Neural-network predictions for materials that may not exist (not simulated directly):

ML-r2SCAN+rVV10 with HSE06 band edges predicts that the magnesium fluoride (101)/boron arsenide (110) heterojunction has a valence band offset (MgF₂ relative to BAs) of -6.40 eV. ML-r2SCAN+rVV10 with HSE06 band edges gives P-3m1 MgBr2(0001) on C2/m Gd3BiO3(20-1), fit 2 (remark: 4f levels left out) a valence band offset (MgBr₂ relative to Gd₃BiO₃) of -5.52 eV. ML-r2SCAN+rVV10 with HSE06 band edges gives the calcium oxide (100)/calcium iodide (0001) heterojunction a valence band offset (CaO relative to CaI₂) of 1.80 eV. ML-r2SCAN+rVV10 with HSE06 band edges gives the strontium dialuminate (100)/ScAl₃N₄(010) [wurtzite (11-20)] heterojunction a valence band offset (SrAl₄O₇ relative to ScAl₃N₄) of -1.29 eV. ML-r2SCAN+rVV10 with HSE06 band edges gives R-3m Sr2NI(0001) on P63mc BeO(11-20) a valence band offset (Sr₂NI relative to BeO) of 2.16 eV. ML-r2SCAN+rVV10 with HSE06 band edges predicts that the boron suboxide (011̄2)/barium orthotitanate (001) heterojunction, coincidence cell 2 has a valence band offset (B₆O relative to Ba₂TiO₄) of 1.90 eV. ML-r2SCAN+rVV10 with HSE06 band edges gives the CaPdF₆(011̄2)/lanthanum phosphide (100) heterojunction a valence band offset (CaPdF₆ relative to LaP) of -3.56 eV. ML-r2SCAN+rVV10 with HSE06 band edges gives I-43d Bi4Ge3O12(100) on I-4 Cu2BeSnS4(100) a valence band offset (Bi₄Ge₃O₁₂ relative to Cu₂BeSnS₄) of -2.10 eV. ML-r2SCAN+rVV10 with HSE06 band edges predicts that the KAgO(101)/InGaN₂(010) [wurtzite (10-10)] heterojunction has a valence band offset (KAgO relative to InGaN₂) of -0.75 eV. ML-r2SCAN+rVV10 with HSE06 band edges gives the yttrium nitride (100)/rhombohedral alumina(0001) heterojunction a valence band offset (YN relative to Al₂O₃) of 3.68 eV. ML-r2SCAN+rVV10 with HSE06 band edges gives 6H SiC(0001)B on P21/m PbTi3O7(001) a valence band offset (SiC relative to PbTi₃O₇) of 1.16 eV. ML-r2SCAN+rVV10 with HSE06 band edges gives the cubic carbon(111)/zinc oxide (101̄0) heterojunction a valence band offset (C relative to ZnO) of 0.77 eV. ML-r2SCAN+rVV10 with HSE06 band edges predicts that P4mm BaTiO3(110) on I-42d CuGaS2(101) has a valence band offset (BaTiO₃ relative to CuGaS₂) of -2.42 eV. ML-r2SCAN+rVV10 with HSE06 band edges gives the nickel ferrite (100) [spinel (110)]/copper indium diselenide (110) heterojunction a valence band offset (NiFe₂O₄ relative to CuInSe₂) of -1.02 eV. ML-r2SCAN+rVV10 with HSE06 band edges gives the indium nitride (112̄0)/magnesium niobate (010) heterojunction a valence band offset (InN relative to MgNb₂O₆) of 2.07 eV. ML-r2SCAN+rVV10 with HSE06 band edges gives the KAgO(110)/cadmium tin phosphide (110) heterojunction a valence band offset (KAgO relative to CdSnP₂) of -1.04 eV. ML-r2SCAN+rVV10 with HSE06 band edges predicts that the AlGa₃N₄(010) [wurtzite (11-20)]/magnesium chloride (0001) heterojunction has a valence band offset (AlGa₃N₄ relative to MgCl₂) of 2.68 eV. ML-r2SCAN+rVV10 with HSE06 band edges predicts that the titanium dioxide (110) (P4₂/mnm)/zirconium molybdate (201̄) heterojunction has a valence band offset (TiO₂ relative to ZrMo₂O₈) of 0.83 eV. ML-r2SCAN+rVV10 with HSE06 band edges gives the nickel chloride (0001)/cubic germanium telluride (100) heterojunction a valence band offset (NiCl₂ relative to GeTe) of -3.41 eV. ML-r2SCAN+rVV10 with HSE06 band edges predicts that C2/c Bi2Se3O10(11-1) on Cmc21 Gd3GaO6(110) (remark: 4f levels left out) has a valence band offset (Bi₂Se₃O₁₀ relative to Gd₃GaO₆) of -0.77 eV. ML-r2SCAN+rVV10 with HSE06 band edges predicts that P-3m1 La2O2Se(0001) on Fd-3m C(110) has a valence band offset (La₂O₂Se relative to C) of 0.02 eV. ML-r2SCAN+rVV10 with HSE06 band edges gives the cubic cadmium sulfide (110)/nickel chloride (0001) heterojunction a valence band offset (CdS relative to NiCl₂) of 1.61 eV. ML-r2SCAN+rVV10 with HSE06 band edges gives the NaInS₂(101̄4)/aluminum arsenide (100) heterojunction a valence band offset (NaInS₂ relative to AlAs) of -1.76 eV. ML-r2SCAN+rVV10 with HSE06 band edges predicts that the CuBS₂(110)/barium molybdate (001) heterojunction has a valence band offset (CuBS₂ relative to BaMoO₄) of 2.88 eV. ML-r2SCAN+rVV10 with HSE06 band edges predicts that the potassium fluoride (100)/Ca₂ZnN₂(001) heterojunction, coincidence cell 2 has a valence band offset (KF relative to Ca₂ZnN₂) of -6.23 eV. ML-r2SCAN+rVV10 with HSE06 band edges gives the barium stannate (100)/Zr₃GeO₈(101) heterojunction a valence band offset (BaSnO₃ relative to Zr₃GeO₈) of 0.22 eV. ML-r2SCAN+rVV10 with HSE06 band edges predicts that the calcium oxide (100)/silver indium selenide (101) heterojunction has a valence band offset (CaO relative to AgInSe₂) of -0.88 eV. ML-r2SCAN+rVV10 with HSE06 band edges predicts that the RbPrSe₂(0001)/silicon(100) heterojunction, coincidence cell 2 (remark: 4f levels left out) has a valence band offset (RbPrSe₂ relative to Si) of 0.15 eV. ML-r2SCAN+rVV10 with HSE06 band edges gives the strontium oxide (100)/hexagonal molybdenum disulfide (0001) heterojunction a valence band offset (SrO relative to MoS₂) of 0.14 eV. ML-r2SCAN+rVV10 with HSE06 band edges gives the hafnium triselenide (001)/neodymium nitride (100) heterojunction (remark: 4f levels left out) a valence band offset (HfSe₃ relative to NdN) of -0.33 eV. ML-r2SCAN+rVV10 with HSE06 band edges gives the aluminum nitride (112̄0)/calcium iodide (0001) heterojunction a valence band offset (AlN relative to CaI₂) of 0.32 eV. ML-r2SCAN+rVV10 with HSE06 band edges predicts that the triclinic HZO(001) [baddeleyite (001)]/tungsten diselenide (0001) heterojunction has a valence band offset (HfZrO₄ relative to WSe₂) of -2.91 eV.